Source of all values: a machine-learned model estimating the named method's output, not calculations or measurements. Some random noise has been added.

When Bi(0001) deposited over 3.0 atoms/nm² of Si on ruthenium diboride-structured OsB2(110) (remark: not checked against measurements) is treated with ML-predicted r2SCAN meta-GGA, the film-substrate work of separation (including relaxation, with the impurity remaining on the surface where it is more stable) is 0.5 J/m2.
For a system consisting of B-terminated CuAl2-structured W2B(001) covered first with 5.7e14 atoms/cm² of H and then with Tl(0001) (remark: not checked against measurements), the ML-predicted r2SCAN meta-GGA film-substrate work of separation (including relaxation, with the impurity remaining on the surface where it is more stable) is 0.8 J/m2.
The value we adopt for the ML-predicted r2SCAN meta-GGA relaxed work of separation (cost per unit area of detaching the film, with the impurity on the more favourable face) of Al3Sc(111) bonded to TiSi2(001) (C49 type) with 9.1 atoms/nm² of Cl in between (remark: not checked against measurements) is about 0.1 J/m2.
Within ML-predicted r2SCAN+rVV10, the relaxed film-substrate work of separation for Hf-terminated aluminium diboride-structured HfB2(0001) covered first with H impurities at 6.7e14 cm⁻² and then with Hf(0001) (remark: this method has passed no lab check, and failed one on pairs that react) comes to about 3.2 J/m2.
For a system consisting of Pt(001) on rutile-structured RuO2(101) with 3.4e14 atoms/cm² of B where the two meet (remark: this method has passed no lab check, and failed one on pairs that react), the ML-predicted r2SCAN+rVV10 relaxed work of separation is 2.20 J/m2.
Evaluating the interfacial work of separation (both surfaces relaxed, impurity retained by the one that binds it more strongly) for the W(110)-on-S-terminated 211 MAX-structured Ti2SC(0001) interface carrying a sheet density of 4.5e14 Cl atoms per cm² (remark: not checked against measurements) with ML-predicted r2SCAN meta-GGA gives 0.3 J/m2.
The value we adopt for the ML-predicted r2SCAN+rVV10 work of separation after relaxation of the Rh(001)/spinel-structured MgGa2O4(001) interface after the addition of a sheet density of 5.8e14 Al atoms per cm² (remark: this method failed a lab check: a work of adhesion's change between two substrates) is 2.0 J/m2.
Density functional theory with ML-predicted r2SCAN+rVV10 puts the separation energy per unit area (after relaxation, impurity kept on the side that minimizes the energy) for the Ir(111)/B-type pentoxide-structured Ta2O5(110) interface with an amount of C equivalent to 3/4 ML (remark: this method failed a lab check: a work of adhesion's change between two substrates) at about 0.7 J/m2.
ML-predicted r2SCAN+rVV10 impurity-modified work of separation for ZrO2(101) (tetragonal zirconia type) coated with Os(0001), with 8.8e14 N atoms per square centimetre at the boundary (remark: this method failed a lab check: a work of adhesion's change between two substrates): 1.1 J/m2.
Modelling Al(001) on rock salt-structured VN(001) with 1.3e15 F atoms per square centimetre where the two meet (remark: this method has passed no lab check, and failed one on pairs that react) with ML-predicted r2SCAN+rVV10, one finds that the relaxed film-substrate work of separation is 0.85 J/m2.
This section concerns the Pd(001)/Si3N4(0001) (β-silicon nitride type) boundary decorated with S at a coverage of 0.90 ML (remark: this method failed its lab check), whose relaxed film-substrate work of separation in ML-predicted r2SCAN+rVV10 is 1.2 J/m2.
Using ML-predicted r2SCAN meta-GGA, we find that the relaxed film-substrate work of separation for the NiAl(110)/Al-terminated 211 MAX-structured Ti2AlC(0001) junction incorporating Mn at 2.3 atoms per nm² (remark: not checked against measurements) is 2.98 J/m2.
The entry for a film of Ag(111) on SiO2(001) (α-cristobalite type) with 11.8 atoms/nm² of C at the interface (remark: not checked against measurements) records the ML-predicted r2SCAN meta-GGA work of separation (relaxed, with the impurity staying on whichever surface gives the lower energy) as 0.28 J/m2.
Checked the ML-predicted r2SCAN+rVV10 relaxed adhesion energy (work per area to split the interface, minimized over which surface keeps the impurity) for TaN(001) (rock salt type) covered first with O impurities at 1.3e15 cm⁻² and then with TiN(001) (remark: this method has passed no lab check, and failed one on pairs that react) and got 2.1 J/m2.
